Machine-learning estimates for real and hypothetical materials (not first-principles results):

Task: estimate the ML-DFT-r2SCAN result for silver niobium oxide (P2$_{1}$/c).
Answer: average linear thermal expansivity at T = 300 K 9 ppm/K

Task: estimate the ML-r2SCAN+rVV10 result for the (001) facet of ZnSb$_{3}$ (C2/m).
Answer: WF 4.6 eV

Q: What does ML-r2SCAN+rVV10 with HSE06 band edges give for Pm$\bar{3}$m AuZn(110)/P6$_{3}$/mmc Sc$_{2}$O$_{2}$S(0001) (remark: this method failed a lab check)?
A: The n-type Schottky barrier is 1.2 eV.

Q: What does ML-r2SCAN+rVV10 with HSE06 band edges give for R$\bar{3}$m KNdS$_{2}$(10$\bar{1}$4)/Cmcm Gd$_{3}$NbO$_{7}$(010) (remark: 4f levels left out)?
A: The ΔE$_{v}$ (KNdS$_{2}$ relative to Gd$_{3}$NbO$_{7}$) is 0.8 eV.

Task: estimate the ML-DFT-PBEsol result for In$_{5}$Al$_{3}$Ac$_{4}$ (P3m1).
Answer: formation energy -0.5 eV per atom

Task: estimate the ML-r2SCAN with HSE06 band edges result for ErPt$_{3}$ in contact with AlN(0001) (remark: this method failed a lab check; 4f levels left out).
Answer: n-type Schottky barrier 2.9 eV

Q: What does ML-DFT-r2SCAN give for Sr as a dilute alloying solute in lanthanum (P6$_{3}$/mmc)?
A: The solution energy E$_{sol}$ (elemental solute reference) is 0.4 eV.

Q: What does ML-DFT-r2SCAN give for SrB$_{2}$C$_{16}$ (Cmmm)?
A: The shear modulus G is 76 GPa.

Task: estimate the ML-HSE06+SOC result for the junction between In$_{0.25}$Ga$_{0.75}$As$_{0.25}$Sb$_{0.75}$ and Al$_{0.5625}$Ga$_{0.4375}$Sb, coherently strained to (001)-oriented GaSb (remark: this method failed a lab check).
Answer: ΔE$_{v}$ (In$_{0.25}$Ga$_{0.75}$As$_{0.25}$Sb$_{0.75}$ relative to Al$_{0.5625}$Ga$_{0.4375}$Sb) 0.2 eV

Q: What does ML-r2SCAN+rVV10 give for the (10$\bar{2}$) facet of ReSi$_{3}$P$_{3}$ (Pm)?
A: The specific surface energy is 1.5 J/m^2.

Q: What does ML-DFT-r2SCAN give for a neutral O vacancy in HgHfO (P21/m) (O-rich)?
A: The formation energy E$_{f}$ is 5.9 eV.

Q: What does ML-r2SCAN+rVV10, quasi-harmonic to first order give for In$_{7}$Al$_{8}$NaCs$_{14}$Te$_{28}$Se$_{2}$ (I$\bar{4}$)?
A: The average linear CTE at 300 K (r2SCAN) is 19 ppm/K.